README: all listed values are machine-learned estimates of what the stated method would give and should not be cited as calculations or measurements. Some random noise has been added.

We report the estimated r²SCAN interface segregation energy (lowest-energy interface site minus semiconductor bulk site) for zirconium at an interstitial site in the interfacial region of Zr2Rh/Ge (111) (remark: an idealized interface) as -3.8 eV.
What does estimated HSE06 give for the complex binding energy (sum of the two neutral formation energies minus that of the neutral pair) of single-layer WSe2 containing an extra nickel atom on the monolayer and a single nitrogen atom replacing Se as nearest neighbours? 2.69 eV.
Applied to sulfur at a site normally held by Si at the interface of Si (001) with an overlayer of Pd2B (remark: an idealized interface), estimated r²SCAN gives the segregation energy (dopant energy at the best interface site minus that inside the semiconductor) as -2.02 eV.
For the relaxed adhesion energy (work per area to split the interface, minimized over which surface keeps the impurity) of the Nb (110)/TiN (001) stack with 13.4 atoms/nm² of nitrogen between the layers (remark: this method has passed no lab check, and failed one on pairs that react), estimated r2SCAN+rVV10 yields about 0.9 J m-2.
The interfacial work of separation (both surfaces relaxed, impurity retained by the one that binds it more strongly) for an interface holding 11.8 boron atoms per square nanometre between Zr (0001) and Hf-terminated HfB2 (0001) (remark: this method has passed no lab check, and failed one on pairs that react), according to estimated r2SCAN+rVV10, is 5.2 J m-2.
In estimated HSE06, the binding energy (neutral defects, > 0 is attractive) associated with the zirconium–silver complex (Zr_Ge–Ag_Ge) in Ge (germanium) is 1.52 eV.
